# Values estimated by a neural network for known or invented materials (not simulated directly)

[ML-HSE] SN₂ (Pmc2₁), (010) face, from the bulk band edges: valence band maximum below the vacuum level = 8.20 eV
[ML-r²SCAN] ordered Sr₀.₅Ca₀.₅Ge₀.₅Si₃.₅Ta₂O₁₄ (P1), (001) face, from the bulk band edges: valence band maximum below the vacuum level = 7.94 eV
[ML-r2SCAN+rVV10] K2ZrSnTe4 (Pbcm), (110) surface, from the bulk band edges: valence band maximum below the vacuum level = 3.59 eV
[ML-r²SCAN] CsBiSiS4 (P21/c), (100) surface, from the bulk band edges: valence band maximum below the vacuum level = 5.10 eV
[ML-r2SCAN+rVV10] Se₃S₂ (Cc), (010) face, from the bulk band edges: valence band maximum below the vacuum level = 5.55 eV
[ML-r²SCAN] K₂LaAtO₆ (Fm3̄m), (111) face, from the bulk band edges: valence band maximum below the vacuum level = 4.40 eV
[ML-HSE] GaAlSb2 (I-42d), (101) surface, from the bulk band edges: valence band maximum below the vacuum level = 4.75 eV
[ML-HSE] KBi(CO₃)₂ (C2/c), (110) face, from the bulk band edges: valence band maximum below the vacuum level = 7.44 eV
[ML-HSE] BaLu2S4 (Cmcm), (130) surface, from the bulk band edges: valence band maximum below the vacuum level = 5.27 eV
[ML-r²SCAN] BaAlF6 (P-1), (110) surface, from the bulk band edges: valence band maximum below the vacuum level = 9.04 eV
[ML-HSE] Rb₅ScO₄ (Pmmn), (010) face, from the bulk band edges: valence band maximum below the vacuum level = 2.69 eV
[ML-HSE] stannic selenide (C2/m), (001) face, from the bulk band edges: valence band maximum below the vacuum level = 6.31 eV
[ML-r2SCAN+rVV10] Si3Ge3Te9Ru2Rh3 (P-1), (101) surface, from the bulk band edges: valence band maximum below the vacuum level = 4.94 eV
[ML-HSE] zinc tin nitride (I4̄2d), (102) face, from the bulk band edges: valence band maximum below the vacuum level = 6.11 eV
[ML-HSE] Mg8TiSn7N16 (P1), (011) surface, from the bulk band edges: valence band maximum below the vacuum level = 5.72 eV
[ML-r²SCAN] Be4Sn5Te3As6 (F-43m), (100) surface, from the bulk band edges: valence band maximum below the vacuum level = 4.75 eV